Within ML-r2SCAN meta-GGA, Al11S15N (P1) (at 300 K) is found to have a heat-capacity-weighted relative anharmonic linewidth (% of phonon frequency) of 1.04.